# Machine-learning estimates

We ran ML-DFT-r2SCAN on In2TeSe (#160) and found that its density is 5.37 g/cm³.
When SrGe(BO3)2 (#167) is calculated with ML-DFT-r2SCAN, the density is 4.25 g/cm³.
When CaBiAgTe2Se (#63) is calculated with ML-r²SCAN+rVV10, the density is 6.73 g/cm³.
We ran ML-DFT-r2SCAN on Ca3Sr2As2Se2 (#160) and found that its density is 3.87 g/cm³.
We ran ML-r²SCAN+rVV10 on Na5KP6O18 (#5) and found that its density is 2.67 g/cm³.
When Sc6MnSb2 (P-62m) is calculated with ML-DFT-r2SCAN, the density is 4.59 g/cm³.
When LiCu2VNb2O8 (Imm2) is calculated with ML-r²SCAN+U, the density is 5.17 g/cm³.
When RbCu7B8O16 (P1) is calculated with ML-DFT-r2SCAN, the density is 3.72 g/cm³.
When Nb21ZnBC15 (#44) is calculated with ML-DFT-r2SCAN, the density is 7.67 g/cm³.
We ran ML-DFT-r2SCAN on CdScAsF2 (#156) and found that its density is 5.04 g/cm³.
When Cu3NiSe4 (I-42m) is calculated with ML-r²SCAN+rVV10, the density is 6.08 g/cm³.
We ran ML-r²SCAN+rVV10 on In7GeCAs7S32 (#1) and found that its density is 3.47 g/cm³.
When Pb3Y2SnBi6 (#156) is calculated with ML-r²SCAN+rVV10, the density is 9.2 g/cm³.
When K5AuO2Po (#123) is calculated with ML-r²SCAN+rVV10, the density is 3.98 g/cm³.
We ran ML-r²SCAN+rVV10 on Ca4Te3 (#220) and found that its density is 4.27 g/cm³.
When GeRuZn4 (#63) is calculated with ML-DFT-r2SCAN, the density is 8.16 g/cm³.